{"compound": "tetragonal Sr2Mn(110)", "space_group": "P42/mnm", "method": "ML-DFT-PBEsol", "work function [eV]": 2.64}